Estimated by a model fitted to DFT

C (space group Fd-3m), O_C substitutional defect and the W-on-C substitution side by side
functional: surrogate HSE06
binding energy (attraction positive) for O_C(-1) + W_C(-1) → O_C–W_C(-2): 5.61 eV

zinc-blende GaAs (space group F-43m), nearest-neighbor pair of Se on the As site and substitutional Cd on the Ga sublattice
functional: surrogate HSE06
binding energy of the pair in charge state 0: 0.56 eV